| compound | space group | method | heat of formation [eV/atom] |
|---|---|---|---|
| Cu₂Rh₇Zn₃ | R3̄m | ML-r²SCAN | -0.12 |